Predictions of a model fitted to DFT for materials that may not exist (not first-principles results).

[ML-r2SCAN+U] RaNi2W3O12 (P2/c): predicted band gap = 3.31 eV
[ML-r2SCAN+rVV10] Ge31MoYTe7Se24 (Cm): bulk modulus = 38.0 GPa
[ML-r2SCAN+rVV10] Pm-3m TaIr3(100) on F-43m BeS(100) (remark: this method failed a lab check): work of separation = 2.85 J/m²
[ML-DFT-HSE06] SrAg2GeO4 (I-42m, tetragonal), Ge-site vacancy (remark: further charges may be stable): transition level above valence band (0/-1) = 0.93 eV
[ML-r2SCAN+rVV10 with HSE06 band edges] tetragonal ZnSnAs2 (110)/cubic SiGe (110) interface: valence offset (film less substrate) = -0.30 eV
[ML-DFT-r2SCAN] Ca2Pd6Al (R-3m): plasma frequency = 3.86 eV
[ML-DFT-HSE06] Au2CuV3O6 (Fmm2, orthorhombic): predicted band gap = 0.14 eV
[ML-DFT-r2SCAN] non-crystalline W35Co15Si14B36 (remark: a learned potential made the glass; the modulus is about 15% above a fully relaxed glass's): Young's modulus = 254 GPa